Task: estimate the ML-r²SCAN result for a Tl3Nb gate on hafnium silicate (remark: a learned potential made the glass; this method failed a lab check).
Answer: Φ_m,eff 4.06 eV

Q: What does ML-r²SCAN give for Si2O3Cl2 (C2, monoclinic)?
A: The shear modulus is 8.6 GPa.